# Machine-learning estimates for real and hypothetical materials (not calculations)

Calculations on glassy Cr-Te-H (18 at.% Te and 16 at.% H, balance Cr, 1.800 g/cm3) with ML-r2SCAN+rVV10 (remark: a learned potential made the glass) yield a Young's modulus of 70 GPa.
With ML-r2SCAN+rVV10, we obtain for glassy hafnium magnesium oxide (Hf0.54Mg0.46O1.54) (remark: a learned potential made the glass) a Young's modulus of 142 GPa.
Calculations on glassy Te-Ge-Mg-Se (26 at.% Ge, 19 at.% Mg and 19 at.% Se, balance Te) with ML-r2SCAN+rVV10 (remark: a learned potential made the glass) yield a Young's modulus of 29.7 GPa.
With ML-r2SCAN+rVV10, we obtain for glassy barium aluminum tantalum oxide (Ba0.39Al0.38Ta0.23O1.535) (remark: a learned potential made the glass) a Young's modulus of 62 GPa.
Calculations on amorphous Si58Y33B9 oxynitride with 45% N with ML-r2SCAN+rVV10 (remark: a learned potential made the glass) yield a Young's modulus of 122 GPa.
With ML-r2SCAN+rVV10, we obtain for glassy Ge-Te-Sb (22 at.% Te and 18 at.% Sb, balance Ge) (remark: a learned potential made the glass) a Young's modulus of 45.8 GPa.
With ML-r2SCAN+rVV10, we obtain for glassy silicon aluminum zirconium oxide (Si0.74Al0.15Zr0.11O1.925) (remark: a learned potential made the glass) a Young's modulus of 71 GPa.
Calculations on glassy SiN0.786 (2.558 g/cm3) with ML-r2SCAN+rVV10 (remark: a learned potential made the glass) yield a Young's modulus of 179 GPa.